Estimated by a model fitted to DFT

## ZrO2 (P42/nmc), tin migration by the vacancy mechanism, tetragonal, on Zr's site, paired with a vacancy of Zr, charge -4
surrogate r2SCAN results
activation energy for migration: 2.9 eV

## monoclinic HfO2 (P21/c), nearest-neighbour configuration of N on the O sublattice and Sn substituting for Hf
ML-estimated HSE06 results
remark: shallow levels aren't counted
ε(+4/+3) referenced to the valence band edge: 1.08 eV

## diamond cubic Si (Fd-3m), nearest-neighbour configuration of Pd on the Si sublattice and In substituting for Si
ML-HSE06 results
binding energy (positive if they attract) (Fermi level at the conduction band's bottom): 0.3 eV

## zinc-blende SiC, first-neighbour pair formed by the Lu_Si substitutional defect and the N interstitial
ML-predicted HSE06 results
fixed-charge binding energy (q = 0): 1.25 eV

## diamond (C), P substituting for C in the first coordination shell of interstitial Li
ML-predicted HSE06 results
energy lowering upon pairing, P_C(+1) + Li_i(+1) → P_C–Li_i(+2): -1.1 eV

## wurtzite GaN, substitutional S on the N sublattice beside La substituting for Ga
surrogate HSE06 results
energy released by the reaction La_Ga(0) + S_N(+1) → La_Ga–S_N(+1): -0.11 eV

## GeO2 (P42/mnm), Br atom at an interstitial site, q = +3, rutile
ML-predicted r2SCAN results
migration energy: 1.54 eV

## α-quartz SiO2 (P3221), Re on Si's site next to interstitial O
ML-estimated HSE06 results
binding energy with pair and constituents neutral: 3.84 eV